Estimated by a model fitted to DFT

| Crystal | Space group | System | Method | Result |
|---|---|---|---|---|
| cubic diamond (carbon) | - | substitutional Zr atom paired with a substitutional Sn atom | ML-predicted HSE06 | pair binding energy (neutral pair from neutral constituents, energy released on pairing) -1.42 eV |
| rutile GeO2 | P42/mnm | La on Ge's site next to N on O's site | ML-HSE06 | pair binding energy (La_Ge^0 + N_O^4+ -> (La_Ge–N_O)^4+, energy released on pairing) 2.83 eV |
| 4H-silicon carbide | P6_3mc, No. 186 | Si-site vanadium paired with Si-site Bi | ML-HSE06 | pair binding energy (E_F at the CBM, energy released on pairing) -0.03 eV |
| monoclinic HZO | Pc, No. 7 | Zr-site Mg paired with Zr-site Ge, chemically ordered alloy | estimated HSE06 | pair binding energy (E_F at the CBM, energy released on pairing) -0.26 eV |